Output of a DFT surrogate:

A Fe(Mg) center in monoclinic MgCu2SiTeSe3 in Cm was studied in ML-r2SCAN with HSE06 band edges (remark: further charges may be stable), where its E(0/1-) - E_VBM equals 1.6 eV.
A N(O) center in tetragonal MgAg2GeO4 in I-4 was studied in ML-HSE06 (remark: further charges may be stable), where its E(0/1-) - E_VBM equals 1.7 eV.
Within ML-HSE06, Sn on In's site in Cu2InGaS4 in I-4 (remark: further charges may be stable) is found to have an E(0/1-) - E_VBM of 1.6 eV.
Within ML-HSE06, a V(As) center in orthorhombic GeAs2 in Pbam (remark: further charges may be stable) is found to have an E(0/1-) - E_VBM of 0.5 eV.
A H(i) center in orthorhombic Ga2Ca5Sb6 in Pbam was studied in ML-r2SCAN+rVV10 with HSE06 band edges (remark: further charges may be stable), where its E(0/1-) - E_VBM equals 0.2 eV.
A Mg(Sc) center in monoclinic AlSc3La4O12 in P2_1/c was studied in ML-HSE06 (remark: further charges may be stable), where its E(0/1-) - E_VBM equals 0.5 eV.
N on O's site in Ba2Y(CO3)2F3 in Pbcn was studied in ML-DD-RSH-CAM (remark: further charges may be stable), where its E(0/1-) - E_VBM equals 5.1 eV.
Within ML-r2SCAN with HSE06 band edges, Li on Ca's site in CaY4O7 in Pmn21 (remark: further charges may be stable) is found to have an E(0/1-) - E_VBM of 1.0 eV.
Within ML-DD-RSH-CAM, a Br(Se) center in rhombohedral MoSeS in R3m (remark: further charges may be stable) is found to have an E(0/1-) - E_VBM of 1.3 eV.
A V(Te) center in monoclinic CsTe4 in P2_1/c was studied in ML-DD-RSH-CAM (remark: further charges may be stable), where its E(0/1-) - E_VBM equals 0.6 eV.
An O(Te) center in monoclinic CdCu2GeTe2Se2 in C2 was studied in ML-r2SCAN+rVV10 with HSE06 band edges (remark: further charges may be stable), where its E(0/1-) - E_VBM equals 0.9 eV.
Within ML-r2SCAN+rVV10 with HSE06 band edges, Fe replacing Tm in tetragonal TmAsS4 in I41/acd, tetragonal (remark: further charges may be stable; 4f levels left out) is found to have an E(0/1-) - E_VBM of 1.4 eV.